However they are worded, all statements below give machine-learned estimates of the named method's results, not calculations or measurements. Some random noise has been added.

The table lists the ML-r²SCAN dopant segregation energy (positive if the dopant prefers the semiconductor interior to every interface site) for C at a site normally held by Si at the interface of Si(111) with an overlayer of Y (remark: an idealized interface) as -0.4 eV.
This section concerns the CuPd(110)/Hf-terminated SrHfO$_{3}$(101) (orthorhombic perovskite type) interface after the addition of an amount of F equivalent to 2/3 ML (remark: this method failed a lab check: a work of adhesion's change between two substrates), whose relaxed work of separation in ML-r²SCAN+rVV10 is 1.7 J m⁻².
We consider interstitial C at the interface of PtGe$_{2}$ on Si(110) (remark: an idealized interface), for which the ML-r²SCAN dopant segregation energy (positive if the dopant prefers the semiconductor interior to every interface site) is -1.4 eV.
For C at a site normally held by Si at the SiGe(110) face beneath a layer of ScIr (relaxed from COD 1537629) (remark: an idealized interface), ML-r²SCAN gives the dopant segregation energy as -1.1 eV.
For a nearest-neighbor Zr_Ga–Li_i pair in CuAu-I ordered As2GaIn (P-4m2, #115, alloy with ordered site occupancy), the binding energy Eb (neutral defects, positive if bound) expected from ML-HSE06 is 0.79 eV.
[ML-r²SCAN+rVV10] The relaxed work of separation for the Ag(111)/Ta-terminated TaB$_{2}$(0001) (aluminium diboride type) stack with B at an areal density of 6.9 nm^-2 between the layers (remark: this method has passed no lab check, and failed one on pairs that react) is 3.8 J m⁻².
The value we adopt for the ML-r²SCAN+rVV10 relaxed work of adhesion of the NiAl(110)/BeAl$_{2}$O$_{4}$(100) (olivine type) stack with a sheet density of 1.1e15 S atoms per cm² between the layers (remark: this method failed a lab check: a work of adhesion's change between two substrates) is about 0.7 J m⁻².
